# Output of a DFT surrogate for known or invented materials

SnOs4Sc3 [Im-3m, cubic] | ML-DFT (r2SCAN) | 11 component of the elastic stiffness tensor in Voigt notation 303 GPa
ZnAlPSe [R3m] | ML-DFT (r2SCAN) | atomisation energy per atom 3.53 eV atom⁻¹
InZnF5 [C2/c, monoclinic] | ML-DFT (r2SCAN) | vibrational Helmholtz energy A_vib at 600 K -104 meV/atom
MoCs2O4 [Pnma, orthorhombic] | ML-r2SCAN shifted to the HSE06 gap | α_dir(589 nm) 0.0 per μm
Lu2MgPdO6 [P21/c] | ML-DFT (r2SCAN) | 66 component of the elastic stiffness tensor in Voigt notation 100.8 GPa
CoBa6Ge2 [Fm-3m, cubic] | ML-DFT (r2SCAN) | light transmittance τ_v of a 10 nm layer 30.3 %
CuZnZrMg [F-43m, cubic] | ML-DFT (r2SCAN) | V/N 16.6 Å³/atom
AlCu2NiSc4 [R-3m, rhombohedral] | ML-DFT (r2SCAN) (remark: probably metallic, and in good metals electrons carry most of the heat) | κ_ph,min 0.97 W/(m K)